Surrogate-model predictions

ZrSiO4 (space group I41/amd), Ta on Zr's site next to a vacancy of Zr | ML-estimated HSE06 | association energy (positive if bound) for EF at the VBM -0.26 eV
CuAu-I ordered In₀.₅Ga₀.₅As, complex formed by a vanadium interstitial and a Ca-for-In substitution, an ordered alloy | ML-predicted HSE06 | association energy (positive if bound) for (Ca_In–vanadiumᵢ) (q = +2) formed from Ca_In (q = -1) + vanadiumᵢ (q = +3) 1.11 eV
polar orthorhombic hafnia (space group Pca2₁, #29), nearest-neighbor Mg_Hf–Lu_Hf pair | ML-predicted HSE06 | association energy (positive if bound) for (Lu_Hf–Mg_Hf) (q = -3) formed from Lu_Hf (q = -1) + Mg_Hf (q = -2) -0.27 eV
3C-silicon carbide, nearest-neighbor S_C–N_Si pair | surrogate HSE06 | association energy (positive if bound) for neutral pair from neutral constituents 2.32 eV
zinc-blende GaAs (space group F-43m), Se on As's site next to a vacancy of Ga | ML-HSE06 | association energy (positive if bound) for EF at the CBM 1.41 eV
zinc-blende GaP (space group F-43m), interstitial Be next to interstitial Be | ML-estimated HSE06 | association energy (positive if bound) for (Beᵢ–Beᵢ) (q = +2) formed from Beᵢ (q = 0) + Beᵢ (q = +2) 1.06 eV
diamond-cubic germanium, nearest-neighbor Vac_Ge–Zn_Ge pair | ML-estimated HSE06 | association energy (positive if bound) for (Zn_Ge–Vac_Ge) (q = -3) formed from Zn_Ge (q = -2) + Vac_Ge (q = -1) 0.52 eV
wurtzite GaN (space group P63mc), Te on N's site next to Y on Ga's site | ML-predicted HSE06 | association energy (positive if bound) for EF at midgap -0.02 eV
wurtzite aluminum nitride (space group P6₃mc, #186), nearest-neighbor Si_Al–Mn_Al pair | ML-estimated HSE06 | association energy (positive if bound) for neutral pair from neutral constituents 3.98 eV
β-silicon nitride (space group P6₃/m, #176), nearest-neighbor Hᵢ–P_N pair | surrogate HSE06 | association energy (positive if bound) for neutral pair from neutral constituents 0.5 eV
beta-Ga2O3 (space group C2/m), Cd on Ga's site next to W on Ga's site | ML-predicted HSE06 | association energy (positive if bound) for neutral pair from neutral constituents 3.12 eV
ordered Hf₀.₅Zr₀.₅O₂ (space group Pc, #7), nearest-neighbor Fe_Hf–B_Zr pair, an ordered alloy | estimated HSE06 | association energy (positive if bound) for neutral pair from neutral constituents 0.61 eV
m-zirconium dioxide, nearest-neighbor Y_Zr–Mg_Zr pair | estimated HSE06 | association energy (positive if bound) for (Mg_Zr–Y_Zr) (q = +1) formed from Mg_Zr (q = +1) + Y_Zr (q = 0) 0.9 eV
C (space group Fd-3m), Ge on C's site next to Mn on C's site | ML-predicted HSE06 | association energy (positive if bound) for (Ge_C–Mn_C) (q = -1) formed from Ge_C (q = 0) + Mn_C (q = -1) -0.36 eV
bixbyite indium(III) oxide, complex formed by a vanadium interstitial and a Mo-for-In substitution | ML-HSE06 | association energy (positive if bound) for (Mo_In–vanadiumᵢ) (q = +6) formed from Mo_In (q = +3) + vanadiumᵢ (q = +3) -2.71 eV
wurtzite zinc(II) oxide (space group P6₃mc, #186), nearest-neighbor Coᵢ–Sr_Zn pair | ML-predicted HSE06 | association energy (positive if bound) for EF at the VBM 0 eV